Task: estimate the ML-r2SCAN+U result for Hg5Fe3Au2O10 [P1] (remark: without LO-TO splitting).
Answer: maximum zone-center phonon frequency (no LO-TO splitting) 706 1/cm

Q: What does ML-r2SCANh give for K2SnSi3As6 [R-3] (remark: without LO-TO splitting)?
A: The maximum zone-center phonon frequency (no LO-TO splitting) is 439 1/cm.

Q: What does ML-DFT-r2SCAN give for Na11KAl4I24 [R3] (remark: without LO-TO splitting)?
A: The maximum zone-center phonon frequency (no LO-TO splitting) is 307 1/cm.

Task: estimate the ML-DFT-r2SCAN result for Sr3Mg9TaSi8 [C2/m] (remark: without LO-TO splitting).
Answer: maximum zone-center phonon frequency (no LO-TO splitting) 398 1/cm

Q: What does ML-DFT-r2SCAN give for BaMgAg4 [F-43m] (remark: without LO-TO splitting)?
A: The maximum zone-center phonon frequency (no LO-TO splitting) is 176 1/cm.

Task: estimate the ML-DFT-r2SCAN result for Ca2Mg2GeSi [P4mm] (remark: without LO-TO splitting).
Answer: maximum zone-center phonon frequency (no LO-TO splitting) 302 1/cm

Task: estimate the ML-DFT-r2SCAN result for MgNi2As2 [I4/mmm] (remark: without LO-TO splitting).
Answer: maximum zone-center phonon frequency (no LO-TO splitting) 279 1/cm

Q: What does ML-r2SCAN+rVV10 give for NbVS3 [P-3] (remark: without LO-TO splitting)?
A: The maximum zone-center phonon frequency (no LO-TO splitting) is 400 1/cm.